Approximate values from a learned model for materials that may not exist.

- HfZrAlON glass (35.5 at.% Hf, 4.5 at.% Zr, 1.2 at.% Al, 12.3 at.% O and 46.4 at.% N): ML-r2SCAN+rVV10 (remark: a learned potential made the glass) density (d) 9.67 g/cm^3
- amorphous Si94Ta6 oxynitride with 6% N: ML-r2SCAN+rVV10 (remark: a learned potential made the glass) density (d) 2.61 g/cm^3
- silicon boron titanium oxide glass (B/(Si+B+Ti) = 0.26, Ti/(Si+B+Ti) = 0.15): ML-r2SCAN+rVV10 (remark: a learned potential made the glass) density (d) 2.28 g/cm^3
- amorphous Ga39Sb35Ge16Zn10 oxide: ML-r2SCAN+rVV10 (remark: a learned potential made the glass) density (d) 5.41 g/cm^3
- Te-Nb glass (42 at.% Nb, balance Te): ML-r2SCAN+rVV10 (remark: a learned potential made the glass) density (d) 6.14 g/cm^3
- magnesium zirconium aluminum oxide glass (Zr/(Mg+Zr+Al) = 0.19, Al/(Mg+Zr+Al) = 0.12): ML-r2SCAN+rVV10 (remark: a learned potential made the glass) density (d) 3.62 g/cm^3
- tin aluminum zinc hafnium oxide glass (Al/(Sn+Al+Zn+Hf) = 0.16, Zn/(Sn+Al+Zn+Hf) = 0.07, Hf/(Sn+Al+Zn+Hf) = 0.06): ML-r2SCAN+rVV10 (remark: a learned potential made the glass) density (d) 6.34 g/cm^3
- aluminum germanium oxide glass (Ge/(Al+Ge) = 0.4): ML-r2SCAN+rVV10 (remark: a learned potential made the glass) density (d) 3.80 g/cm^3
- Zn-Sr-Mo-Ge glass (27 at.% Sr, 21 at.% Mo and 21 at.% Ge, balance Zn): ML-r2SCAN meta-GGA (remark: a learned potential made the glass) density (d) 5.34 g/cm^3
- S-Te-As glass (14 at.% Te and 8 at.% As, balance S): ML-r2SCAN+rVV10 (remark: a learned potential made the glass) density (d) 2.88 g/cm^3
- Al-S-Te glass (34 at.% S and 26 at.% Te, balance Al): ML-r2SCAN+rVV10 (remark: a learned potential made the glass) density (d) 3.64 g/cm^3
- amorphous Ca58Si42 oxide: ML-r2SCAN+rVV10 (remark: a learned potential made the glass) density (d) 2.88 g/cm^3
- zirconium titanium aluminum oxide glass (Ti/(Zr+Ti+Al) = 0.22, Al/(Zr+Ti+Al) = 0.21): ML-r2SCAN+rVV10 (remark: a learned potential made the glass) density (d) 4.78 g/cm^3
- amorphous Ta85Pb15 oxide: ML-r2SCAN+rVV10 (remark: a learned potential made the glass) density (d) 7.68 g/cm^3
- Ag-S glass (49 at.% S, balance Ag): ML-r2SCAN+rVV10 (remark: a learned potential made the glass) density (d) 5.97 g/cm^3
- SiCaON glass (23.3 at.% Si, 22.4 at.% Ca, 24.4 at.% O and 29.8 at.% N): ML-r2SCAN+rVV10 (remark: a learned potential made the glass) density (d) 2.94 g/cm^3
- amorphous Ge41As14Te45: ML-r2SCAN+rVV10 (remark: a learned potential made the glass) density (d) 5.37 g/cm^3
- B-Pd-Fe glass (18 at.% Pd and 11 at.% Fe, balance B): ML-r2SCAN meta-GGA (remark: a learned potential made the glass) density (d) 6.61 g/cm^3
- amorphous Ga80Ag20 oxide: ML-r2SCAN+rVV10 (remark: a learned potential made the glass) density (d) 5.60 g/cm^3
- Ag-Se-Bi glass (35 at.% Se and 30 at.% Bi, balance Ag): ML-r2SCAN+rVV10 (remark: a learned potential made the glass) density (d) 7.87 g/cm^3
- amorphous As20Ge15In12Se53: ML-r2SCAN+rVV10 (remark: a learned potential made the glass) density (d) 4.79 g/cm^3
- ZrPbZnON glass (16.7 at.% Zr, 16.2 at.% Pb, 14.8 at.% Zn, 27.7 at.% O and 24.5 at.% N): ML-r2SCAN+rVV10 (remark: a learned potential made the glass) density (d) 6.54 g/cm^3
- Ta-Mo-W glass (39 at.% Mo and 21 at.% W, balance Ta): ML-r2SCAN meta-GGA (remark: a learned potential made the glass) density (d) 14.41 g/cm^3
- Sb-Te-P-Si glass (33 at.% Te, 9 at.% P and 6 at.% Si, balance Sb): ML-r2SCAN+rVV10 (remark: a learned potential made the glass) density (d) 5.63 g/cm^3